Estimates for ideal, clean interfaces

Compound; Method; Remark; Work of separation [J/m²]
TmTl(111)/CuAu(101); estimated r²SCAN+rVV10; -; 2.43
WC(101̄1)/hexagonal La(0001); estimated r²SCAN+rVV10; -; 3.18
SrHCl(001)/TiPtGe(110); estimated r²SCAN+rVV10; -; 0.72
SmRh(110)/NbIr(110); estimated r²SCAN+rVV10; -; 3.77
NiS(112̄0)/YB₁₂(110); estimated r²SCAN+rVV10; -; 2.43
HoTl(110)/hexagonal GaN(101̄0); estimated r²SCAN+rVV10; this method failed a lab check: work of separation; 2.42
Pb(001)/Mo₅Si₃(101) (W5Si3 structure) stack; estimated r²SCAN+rVV10; this method has passed no lab check, and failed one on pairs that react; 1.92
P6/mmm YCu5(10-10) on I41/a HfGeO4(001); estimated r²SCAN+rVV10; this method failed a lab check: work of separation; 2.56
Fm-3m ZrO2(111) on Fd-3m C(110); estimated r²SCAN+rVV10; -; 1.49
Ta₃AlC₂(0001)/Cu₃Au(100); estimated r²SCAN+rVV10; -; 4.58
SrH₂(100)/CuSbS₂(100); estimated r²SCAN+rVV10; -; 1.02
CuAl(112̄)/Fe(100); estimated r²SCAN+rVV10; -; 3.68